## Cu$_{24}$Al$_{7}$Sb in Pm-3m, (100) slab
ML-r2SCAN results
specific surface energy: 1.5 J m⁻²

## NaTa$_{2}$N$_{3}$ in P6$_{3}$/mmc, (10-10) slab
ML-r2SCAN results
specific surface energy: 1.4 J m⁻²

## CdSn$_{2}$Te$_{3}$ in Cmc2$_{1}$, (100) slab
ML-r2SCAN+rVV10 results
specific surface energy: 0.2 J m⁻²

## Nb18Sb2PtRh3 in Pm-3m, (111) surface
ML-r2SCAN results
specific surface energy: 2.3 J m⁻²